Estimates from a network trained on simulations for possibly hypothetical materials

compound; symmetry; case; functional; remark; result
LaAl0.25Sc0.75O3/SrSnO3 on SrSnO3(001); -; -; an ML model of a dielectric-dependent hybrid with spin–orbit coupling; this method failed a lab check; valence-band edge of LaAl₀.₂₅Sc₀.₇₅O₃ above that of SrSnO₃ 0.66 eV
NiCuZnGa; P4mm; -; ML-DFT (PBEsol); -; K_0 155 GPa
CaLa2Ti6Ag9; I4/mmm; -; ML-r2SCAN meta-GGA; -; K_0 84 GPa
(1 3 0) Ta₂NbWS₈ surface; Imm2; -; ML-RPBE; -; ΔE_O (RPBE) 0.45 eV
Na₃MnAl₃PdS₈; Ima2; -; ML-r2SCAN meta-GGA; -; CBM effective mass 5.7 m_e
Y₄GaSnO; P6̄m2; -; ML-r2SCAN meta-GGA; -; estimated E_g 0.00 eV
MoC(112̄0) deposited on Te₂O₅(001); -; -; ML-r²SCAN+rVV10 with HSE06 band edges; this method failed a lab check; Schottky barrier height for electrons 0.71 eV
GeSi₇; P4̄3m; Ga dopant on a Ge site; ML-r²SCAN with HSE06 band edges; further charges may be stable; (-/0) thermodynamic transition level above the valence band edge 0.04 eV
crystalline HfWC₂/a-ZrO₂ interface; -; -; ML-r2SCAN meta-GGA; "a learned potential made the glass; this method failed a lab check"; EWF 3.90 eV
bilayer of VGeTe; -; -; ML-r²SCAN+rVV10; this method failed a lab check; work of adhesion (W_ad) 0.385 J m⁻²
Na₂BaP₄O₁₂; P4/nbm; -; ML-r2SCAN meta-GGA; without LO-TO splitting; maximum zone-center phonon frequency (no LO-TO splitting) 1276 cm-1
BGGSe (BaGa₂GeSe₆); P1̄; -; ML-r²SCAN+rVV10; -; CBM effective mass 0.73 m_e